Surrogate-model predictions

[surrogate r²SCAN+rVV10] RuAl(110) (Pm-3m) on a Mo3B2(100) (P4/mbm) substrate: work of separation (WoS) = 4.72 J/m2
[surrogate r²SCAN+rVV10] Li(110) (Im-3m) on a Ba3As2O8(0001) (R-3m) substrate (remark: this method failed a lab check: work of separation): work of separation (WoS) = 0.73 J/m2
[surrogate r²SCAN+rVV10] SiTe2(0001) (P-3m1) on a SrGeO3(10-1) (C2/c) substrate (remark: this method failed a lab check: work of separation): work of separation (WoS) = 0.24 J/m2
[surrogate r²SCAN+rVV10] Pd(100) (Fm-3m) on a ZrO2(110) (P21/c) substrate (remark: this method failed a lab check: work of separation): work of separation (WoS) = 1.44 J/m2